1. Na2PtBr8 (P1): ML-r2SCAN+rVV10 effective mass (holes) 3.8 m_0
2. amorphous boron tungsten zirconium oxide (B0.47W0.28Zr0.25O2.045): ML-r2SCAN with HSE06's shift (remark: a learned potential made the glass; this method failed a lab check) predicted Tauc band gap 4.44 eV
3. lanthanum pentaphosphide (LaP5) (Cmmm, no. 65): ML-r2SCAN+rVV10 predicted E_g 0.00 eV
4. amorphous silicon phosphorus aluminum oxide (Si0.58P0.21Al0.21O2): ML-r2SCAN+rVV10 (remark: a learned potential made the glass) mass density 2.31 g/cc
5. LiNi2Pd3Al6 (P-3m1, no. 164): ML-r²SCAN ΔE_f -0.73 eV per atom
6. Co16Si15As(0001) (R3, no. 146): ML-r2SCAN+rVV10 surface energy 2.06 J/m2
7. MgTa2CuBiIrO12 (P6_3/m, no. 176), for T = 300 K: ML-r2SCAN+U lattice thermal conductivity κ_pure of isotopically pure material 3.10 W/mK
8. amorphous aluminum tellurium yttrium oxide (Al0.64Te0.33Y0.03O1.665): ML-r2SCAN+rVV10 (remark: a learned potential made the glass) mass density 4.27 g/cc
9. Ir (001) on B-ended NbB2 (0001): ML-r2SCAN+rVV10 (remark: this method failed a lab check) W_sep 5.23 J/m2
10. amorphous Ba0.9Er0.1O1.05 on 4H-SiC: ML-r2SCAN with hybrid band edges (remark: a learned potential made the glass; this method failed a lab check; 4f levels left out) electron tunneling barrier -0.51 eV
11. amorphous hafnium aluminum lanthanum strontium oxide (Hf0.29Al0.27La0.26Sr0.18O1.555): ML-r2SCAN+rVV10 (remark: a learned potential made the glass) ΔE_f -3.55 eV per atom
12. amorphous P26.8Ca11.5O27.7N33.9: ML-r2SCAN+rVV10 (remark: a learned potential made the glass) mass density 2.99 g/cc
13. calcium metal (Ca) (P6_3/mmc, no. 194), dilute limit of Si doping: ML-r²SCAN solution energy E_sol (elemental solute reference) -0.56 eV
14. largely disordered YRu on amorphous Al2O3: ML-r²SCAN (remark: a learned potential made the glass; this method failed a lab check) effective gate work function φ_m,eff 3.32 eV
15. InAs/Hg0.3125Zn0.6875Se on InAs(001): ML-HSE06+SOC (remark: this method failed a lab check) valence band offset of the first layer with respect to the second layer 0.32 eV
16. TaTi2Co2Si2Ge3 (P-6m2), (10-11) surface: ML-r²SCAN surface energy 1.79 J/m2